Machine-learning estimates, not calculations

C54 RuAl₂(001) with a hexagonal WB₂(0001) overlayer | estimated r2SCAN+rVV10 (remark: this method failed a lab check: work of separation) | W_sep 4.6 J m-2
Li(110) on VC(001) (rock salt structure) | estimated r2SCAN+rVV10 (remark: this method has passed no lab check, and failed one on pairs that react) | W_sep 2 J m-2
Sr(001)/CeO₂(110) | estimated r2SCAN+rVV10 (remark: this method failed a lab check: a work of adhesion's change between two substrates) | W_sep 2.1 J m-2
pyrite-type PdAs₂(110) with a hexagonal Mn₅Ge₃(101̄0) overlayer | estimated r2SCAN+rVV10 | W_sep 1.9 J m-2
hexagonal ZnO(112̄0) with an orthorhombic RuP₂(010) overlayer | estimated r2SCAN+rVV10 | W_sep 1.7 J m-2
tetragonal PrOI(001) with a rhombohedral KDyS₂(0001) overlayer | estimated r2SCAN+rVV10 | W_sep 0.2 J m-2
orthorhombic KAs(010) with an orthorhombic YGe(010) overlayer | estimated r2SCAN+rVV10 (remark: this method failed a lab check: work of separation) | W_sep 0.3 J m-2
tetragonal Ba₂ZrO₄(001) with a cubic TbHg(100) overlayer | estimated r2SCAN+rVV10 (remark: this method failed a lab check: work of separation) | W_sep 1.3 J m-2
CsCl-type TbMg(110) with a cubic ScB₁₂(110) overlayer | estimated r2SCAN+rVV10 | W_sep 3.5 J m-2
orthorhombic CaNb₂O₄(100) with a tetragonal Ba₂CaWO₆(001) overlayer | estimated r2SCAN+rVV10 | W_sep 1.5 J m-2
Ni(111)/Ti-terminated TiB₂(0001) | estimated r2SCAN+rVV10 (remark: this method has passed no lab check, and failed one on pairs that react) | W_sep 5.6 J m-2
tetragonal Ba₂OTe(001) with a CsCl-type ErMg(110) overlayer | estimated r2SCAN+rVV10 (remark: this method failed a lab check: work of separation) | W_sep 0.6 J m-2